{"formula": "SrB2S4", "sg": "I4/m", "xc": "ML-r2SCAN+rVV10", "m_e* [m₀]": 0.83}